According to ML-HSE06+SOC, InxAl1−xAs (x = 0.75)/InxGa1−xAs (x = 0.875) (substrate: GaAs(001)) (remark: this method failed a lab check) has a hole barrier from the first layer into the second of -0.17 eV.